- Ce$_3$Th$_3$Ti$_2$O$_{16}$ (cerium thorium titanium oxide) (C2/m): ML-DFT-r2SCAN bulk modulus B$_0$ 187 GPa
- IrZn$_3$ intermetallic (Pm$\bar{3}$m): ML-DFT-r2SCAN bulk modulus B$_0$ 170 GPa